## Ga4 Hf2 Ru4 Y1 [Immm, orthorhombic]
ML-r²SCAN results
plasma frequency along the direction where it is lowest: 2.48 eV

## Ca4Zn2Sn4Pt2O17 [P-1], at 300 K
ML-r²SCAN results
lattice contribution to the thermal diffusivity: 1.50 mm²/s

## Y24Zr4Sc7Zn [C2/m]
ML-r²SCAN results
remark: probably metallic, and in good metals electrons carry most of the heat
minimum lattice contribution to the thermal conductivity: 0.517 W m⁻¹ K⁻¹

## Fm-3m CaSe(100) on F-43m InP(110)
ML-r2SCAN+rVV10 results
closest atomic contact across the interface: 2.82 Å

## RuO₂(110)/Bi(011̄2) interface
ML-r2SCAN+rVV10 results
contact potential across the interface: 1.45 eV

## Si1 Ta2 Te5 [Cmcm, orthorhombic]
ML-r2SCAN+rVV10 results
T_vis of a 10 nm film: 37.6 %

## Cs2AgVS4 [Fddd], (010) surface
ML-r2SCAN+rVV10 results
predicted Eg,surf: 1.24 eV

## As2 Au1 Ti1 [I4mm, tetragonal]
ML-r²SCAN results
intensity reflection coefficient at 450 nm: 54.8 %

## ordered Ga₀.₂₅Al₀.₇₅P [P4̄3m, cubic], gallium-site dysprosium (DyGa), optimal growth conditions for forming the defect
ML-r2SCAN with HSE06 band edges results
remark: further charges may be stable
ΔEf(q = -1) with the Fermi energy at the VBM: 5.18 eV

## Nd2O2Se [P-3m1]
ML-r2SCAN shifted to the HSE06 gap results
index of refraction for c-polarized light (589 nm): 2.36

## Ce1 N1 Pt2 [Cmc2₁, orthorhombic]
ML-r²SCAN results
intensity reflection coefficient at 550 nm: 45.6 %

## Zr2TiNb2 [P4/mbm]
ML-r²SCAN results
rms band velocity at the Fermi level: 2.51 ×10⁵ m/s

## ordered Cs₀.₄₃₇₅K₀.₄₃₇₅Na₀.₁₂₅Si [R3̄m, rhombohedral]
ML-r2SCAN shifted to the HSE06 gap results
589 nm absorption coefficient due to k-conserving transitions: 2.3 per μm

## Zr₃CuH₆CN₈ [P2₁/c, monoclinic]
ML-r2SCAN+rVV10 results
mean-field ordering temperature: 34 K

## Ba10 Cl4 H30 Mo1 O6 [P1̄, triclinic]
ML-r2SCAN+rVV10 results
VB1–VB2 splitting in the spin channel of the VBM: 0.035 eV

## H8 N2 S5 [P2₁/c, monoclinic]
ML-r2SCAN + SOC results
spin-splitting coefficient αVB: 0.0000 eV Å

## In6 Mg2 P3 Pt13 Sr7 [P4/nmm, tetragonal]
ML-r²SCAN results
interband ε2 at 2 eV: 13.8

## Fe9 Ga1 Pt9 Zn1 Zr4 [Immm, orthorhombic]
ML-r²SCAN results
average speed of sound: 2.57 km/s

## Cu5 Pd6 Sb1 [Cmmm, orthorhombic]
ML-r²SCAN results
absorption cross section per particle volume (C_abs/V) for a small sphere immersed in water, 400 to 700 nm: 20.4 μm²/μm³

## ordered BaZr₀.₅Ti₀.₅AgO₅ [C2/c, monoclinic]
ML-r2SCAN shifted to the HSE06 gap results
589 nm absorption coefficient due to k-conserving transitions: 0.4 per μm

## B2 Bi1 Se6 Sr1 [C2/c, monoclinic]
ML-r²SCAN results
T_vis of a 10 nm film: 67.0 %

## Bi4MnOS6 [P63mc]
ML-r²SCAN results
Curie–Weiss temperature: -104 K

## Rb2SI6 [P-43m], at 300 K
ML-r2SCAN+rVV10 results
median relaxation time τ of the heat carriers: 2.95 ps

## Ag4 As9 Ba3 Cu8 [P4/mmm, tetragonal]
ML-r²SCAN results
average interband ε₂ between 800 and 2500 nm: 21.0

## C1 Cu1 O5 Rb5 [Pmm2, orthorhombic]
ML-r2SCAN shifted to the HSE06 gap results
589 nm absorption coefficient due to k-conserving transitions: 0.0 per μm

## As6 Nb5 P10 Pd9 Ti2 [P2, monoclinic]
ML-r²SCAN results
solar-weighted absorptance of an optically thick sample: 45.5 %

## V(110)/Sr-ended SrVO₃(001) interface
ML-r2SCAN+rVV10 results
remark: this method failed a lab check
interfacial work of adhesion (bounded above by 2γ of the metal): 1.72 J/m2

## Mn2ScSbS5 [C2/m]
ML-r2SCAN+rVV10 results
atomic volume: 20.7 Å³ per atom

## Ag3 Cs1 Na2 Sb2 [R3̄m, rhombohedral]
ML-r2SCAN+rVV10 results
energy difference between the first and second conduction bands: 0.81 eV

## Sc4N2O3 [C2/m]
ML-r²SCAN results
birefringence: 0.121

## ordered NaSb₀.₅As₂P₀.₅ [I4̄, tetragonal]
ML-r²SCAN results
wavenumber ν̃ of the most intense IR line: 306 cm^-1

## Bi1 Br6 Na1 Rb2 [P2₁/c, monoclinic]
ML-r2SCAN+rVV10 results
predicted Eg^dir (with SOC): 2.84 eV